Machine-learning estimates, not calculations

Calculations on a Na interstitial beside Ta in place of one Ga atom in monoclinic Ga2O3 with surrogate HSE06 yield a binding energy evaluated at the host's own trapped hole's level of -0.68 eV.

With ML-HSE06, we obtain for Sr on the Zr site paired with a W atom occupying a Zr site in monoclinic ZrO2 (space group P21/c) (remark: shallow levels aren't counted) a -1/-2 thermodynamic level (from VBM) of 3.97 eV.

Calculations on the +1 state of substitutional H on the C sublattice diffusing with a C vacancy in SiC (space group P63mc) (4H) with ML-HSE06 yield a migration barrier of 3 eV.

Calculations on Si on O's site next to interstitial Cr in bixbyite In2O3 with ML-estimated HSE06 (remark: shallow levels aren't counted) yield a ε(+1/0) referenced to the valence band edge of 2.26 eV.

With surrogate HSE06, we obtain for a nearest-neighbor pair of Ti substituting for Zn and Si on the Zn site in wurtzite ZnO (remark: shallow levels aren't counted) a transition level above valence band (+4/+3) of 1.51 eV.

Calculations on mobile interstitial Pd, q = +1 in BN (zinc-blende) with surrogate HSE06 yield a migration barrier of 1.47 eV.

Calculations on one Zr atom in place of a host Be atom next to a single C atom replacing Be in wurtzite BeO (space group P63mc) with estimated HSE06 yield a binding energy (positive if they attract) (C_Be(0) + Zr_Be(+2) → C_Be–Zr_Be(+2)) of 1.33 eV.

Calculations on substitutional S on the Si sublattice next to interstitial Li in silicon with surrogate HSE06 yield an equilibrium binding energy at the conduction band's bottom of 0.78 eV.

With surrogate HSE06, we obtain for the Si_Al substitutional defect immediately neighbouring substitutional Li on the Al site in α-Al2O3 a charge-conserving binding energy for Li_Al(-1) + Si_Al(+1) → Li_Al–Si_Al(0) of 0.79 eV.

Calculations on a nearest-neighbor pair of Hf on the Mo site and F at a S site in bulk 2H-MoS2 with ML-estimated HSE06 (remark: shallow levels aren't counted) yield a 0/-1 ionization level above the VBM of 0.28 eV.

Calculations on the Ga_C-V_C pair in cubic diamond (C) with ML-predicted HSE06 yield a binding energy with pair and constituents neutral of 7.66 eV.

Calculations on Mo atom at an interstitial site carrying total charge +2 in InP (space group F-43m) (zinc-blende) with surrogate HSE06 yield a migration barrier of 1.21 eV.

Calculations on a complex of As replacing an O atom and Ca replacing a Hf atom in monoclinic HfO2 with ML-HSE06 yield a binding energy, neutral complex from neutral partners of 3.78 eV.

With ML-HSE06, we obtain for the nearest-neighbour configuration of La occupying one Si site and one O atom in place of a host N atom in β-Si3N4 a binding energy (Fermi level at the conduction band's bottom) of -0.35 eV.

With estimated r2SCAN, we obtain for As interstitial, q = +3 in GaP (space group F-43m) (zinc-blende) a hopping barrier for long-range diffusion of 1.46 eV.

With ML-HSE06, we obtain for a nearest-neighbor pair of interstitial F and As substituting for Ce in ceria (CeO2) (space group Fm-3m) a E_B (neutral) of 2.56 eV.